Estimates for ideal, clean interfaces

With ML-estimated r2SCAN+rVV10, we obtain for a palladium(100)/molybdenum phosphide (0001) stack an interface separation energy of 5 J m-2.
Calculations on Fm-3m MgO(100) on R-3m NaHoS2(0001) with ML-estimated r2SCAN+rVV10 yield an interface separation energy of 0.4 J m-2.
With ML-estimated r2SCAN+rVV10, we obtain for a body-centered cubic tungsten(110)/BaPdS2(010) stack (remark: this method failed a lab check: work of separation) an interface separation energy of 2.1 J m-2.
With ML-estimated r2SCAN+rVV10, we obtain for calcium(111) bonded to dititanium nitride (111) (remark: this method has passed no lab check, and failed one on pairs that react) a work of interfacial separation per unit area of 1.7 J m-2.
Calculations on a tungsten disilicide (101)/ytterbium(111) stack with ML-estimated r2SCAN+rVV10 yield an interface separation energy of 2.7 J m-2.
With ML-estimated r2SCAN+rVV10, we obtain for a CaAgP(10-10)/indium nitride (0001)A stack an interface separation energy of 2 J m-2.
Calculations on a calcium orthogermanate (010)/t-ZrO2(100) stack with ML-estimated r2SCAN+rVV10 yield an interface separation energy of 1.6 J m-2.
Calculations on Pnma PtGe(001) on Cmcm YSi(111) with ML-estimated r2SCAN+rVV10 yield an interface separation energy of 2.2 J m-2.
With ML-estimated r2SCAN+rVV10, we obtain for P4/mmm MnIr(112) on P-3m1 SrMg2As2(0001) (remark: this method failed a lab check: work of separation) an interface separation energy of 2.3 J m-2.
Calculations on a Zr9S2(001)/iron rhodium (100) stack with ML-estimated r2SCAN+rVV10 yield an interface separation energy of 3.7 J m-2.
Calculations on a tungsten disilicide (101)/Ge2As2Te5(0001) stack with ML-estimated r2SCAN+rVV10 (remark: this method failed a lab check: work of separation) yield an interface separation energy of 0.9 J m-2.
With ML-estimated r2SCAN+rVV10, we obtain for a copper vanadium selenide (100)/tetragonal barium titanate (100) stack an interface separation energy of 1 J m-2.
Calculations on an Ir3Si(110)/SrCaGe(001) stack with ML-estimated r2SCAN+rVV10 (remark: this method failed a lab check: work of separation) yield an interface separation energy of 3.1 J m-2.
Calculations on a tantalum(110)/Zr2Se(100) stack with ML-estimated r2SCAN+rVV10 yield an interface separation energy of 3 J m-2.
With ML-estimated r2SCAN+rVV10, we obtain for an ErMg(100)/NdCd(110) stack an interface separation energy of 2 J m-2.
With ML-estimated r2SCAN+rVV10, we obtain for an yttrium antimonide (100)/zirconium nitride (100) stack an interface separation energy of 1.1 J m-2.